Surrogate-model predictions for materials that may not exist

formula & space group & method & E$_{vac}$ − E$_{F}$ [eV] \\
\hline
Na$_{2}$Y$_{5}$B$_{8}$(11$\bar{2}$1) slab & P$\bar{3}$1m, #162 & ML-r²SCAN & 2.9 \\
Ge$_{5}$Te$_{6}$(0001) slab & R$\bar{3}$m, #166 & ML-r2SCAN+D4 & 4.9 \\
Nb$_{4}$YSi(102) slab & P4/mcc, #124 & ML-r²SCAN & 3.5 \\
Hf$_{2}$IrAl(211) slab & Fm$\bar{3}$m, #225 & ML-r²SCAN & 3.8 \\